Approximate values from a learned model (not calculations)

TiN/GaP(110) interface; ML-r2SCAN meta-GGA; interface energy: 1.87 J/m²
W2B/Si(001) interface; ML-r2SCAN meta-GGA; interface energy: 1.72 J/m²